Q: What does ML-r²SCAN on a learned potential's paths give for migration of the Ba vacancy in barium metavanadate (BaV2O6) (space group C2/m) (ion charge: 2, path: the easiest)?
A: The migration energy is 1.33 eV.

Task: estimate the ML-r²SCAN on a learned potential's paths result for migration of the Ca vacancy in Ca5NbN5 (space group Pbcm) (ion charge: 2, path: the easiest).
Answer: migration energy 1.03 eV

Q: What does ML-HSE06 on a learned potential's paths give for Ni migration by the vacancy mechanism in Ni3(BH4)3(BO3) (space group Cmc21) (charge: 2, path: the easiest)?
A: The migration energy is 1.25 eV.

Task: estimate the ML-r²SCAN on a learned potential's paths result for S diffusing interstitially in zinc gallium sulfide (ZnGa2S4) (space group R3m) (path: the easiest).
Answer: migration energy 0.45 eV